Estimates for ideal, clean interfaces

Crystal  Method  Remark  Work of interfacial separation [J/m²]
P21/m NbSe3(001) on Imm2 Cu2GeTe3(010)  surrogate r2SCAN+rVV10  -  0.37
I4/mmm Gd2BiO2(001) on a Pnnm In4Se3(010) substrate  surrogate r2SCAN+rVV10  this method failed a lab check: work of separation  1.3